formula & symmetry & case & functional & remark & (0/+1) defect level above the top of the valence band [eV] \\
\hline
barium molybdate & I41/a & Mn substitutional on Mo & ML-DD-RSH-CAM & further charges may be stable & 1.83 \\
wurtz-kesterite copper zinc silicon sulfide & - & P substitutional on Si & ML-r2SCAN with HSE06 band edges & further charges may be stable & 1.74 \\
Ga2Te3 & I41md & interstitial Ga & ML-r2SCAN+rVV10 with HSE06 band edges & further charges may be stable & 1.60 \\
La4Si2O7Se3 & I41/amd & Br substitutional on Se & ML-r2SCAN with HSE06 band edges & further charges may be stable & 3.27 \\
GeIrSe & P21 & H interstitial defect & ML-r2SCAN with HSE06 band edges & further charges may be stable & 1.10 \\
cadmium sulphide & F-43m & S-on-Cd antisite & ML-hybrid DFT (HSE06) & further charges may be stable & 0.81 \\
Na5FeO4 & Pbca & Ba substitutional on Na & ML-r2SCAN with HSE06 band edges & further charges may be stable & 3.54 \\
icosahedral boron arsenide (B6As) & - & As self-interstitial & ML-r2SCAN+rVV10 with HSE06 band edges & further charges may be stable & 1.74 \\
zinc-blende ZnO & - & F substitutional on O & ML-r2SCAN with HSE06 band edges & further charges may be stable & 2.38 \\
BaCaSi & Pnma & P on Si's site & ML-hybrid DFT (HSE06) & further charges may be stable & 0.63 \\
Nb3TeF7 & P3m1 & Bi substitutional on F & ML-r2SCAN+rVV10 with HSE06 band edges & further charges may be stable & 0.50 \\
Au2(Pt2O5)(PtO3)2 & C2/c & Sm substitutional on Au & ML-DD-RSH-CAM & further charges may be stable; 4f levels left out & 0.52 \\
ThNBr & P4/nmm & S on N's site & ML-r2SCAN+rVV10 with HSE06 band edges & further charges may be stable & 3.64 \\
Ga5C3N & P63mc & vacant C site & ML-hybrid DFT (HSE06) & further charges may be stable & 0.93 \\
BaInGaF6 & P3m1 & Si substitutional on Ga & ML-r2SCAN with HSE06 band edges & further charges may be stable & 3.93 \\
lanthanum lutetium oxide & Pnma & Zr substitutional on Lu & ML-r2SCAN with HSE06 band edges & further charges may be stable & 5.18 \\
Be4S3Se & P-4m2 & S self-interstitial & ML-r2SCAN with HSE06 band edges & further charges may be stable & 0.52 \\
vanadium(V) oxide & Pmmn & Ga substitutional on vanadium & ML-hybrid DFT (HSE06) & further charges may be stable & 1.47 \\
InPO4 & Cmcm & Se on O's site & ML-r2SCAN with HSE06 band edges & further charges may be stable & 1.25 \\
SnGe3O8 & Immm & Mn substitutional on Ge & ML-r2SCAN with HSE06 band edges & further charges may be stable & 0.77 \\
Ca2ZnGeO4 & Pbca & As substitutional on O & ML-r2SCAN with HSE06 band edges & further charges may be stable & 1.18 \\
Lu2WO6 & P2/c & vacant O site & ML-DD-RSH-CAM & further charges may be stable & 4.64 \\
MgCd3Se4 & P-43m & Y substitutional on Cd & ML-hybrid DFT (HSE06) & further charges may be stable & 2.05 \\
Cu2CdGeSe3S & Cm & As substitutional on Ge & ML-r2SCAN with HSE06 band edges & further charges may be stable & 0.86 \\